Estimated by a model fitted to DFT

Q: What does ML-estimated r2SCAN+rVV10 give for a film of sodium(110) on lithium gallate (100) (remark: this method failed a lab check: a work of adhesion's change between two substrates)?
A: The ideal work of separation (W_sep) is 1.47 J/m².

Task: estimate the ML-estimated r2SCAN+rVV10 result for Pnma TiSi(110) on I-43d Sc4C3(110) (remark: this method failed a lab check: work of separation).
Answer: separation work 2.67 J/m²

Q: What does ML-estimated r2SCAN+rVV10 give for P-6m2 ZrTe(10-10) on P-31m Ta2N(0001)?
A: The separation work is 2.41 J/m².

Task: estimate the ML-estimated r2SCAN+rVV10 result for a film of nickel monoaluminide (110) on tantalum(V) nitride (110) (remark: this method failed its lab check).
Answer: ideal work of separation (W_sep) 1.34 J/m²